Estimated by a model fitted to DFT

fcc Pd(110) grown on orthorhombic Nb₂B₃(010) | ML-r2SCAN+rVV10 | interface separation energy: 4.6 J/m²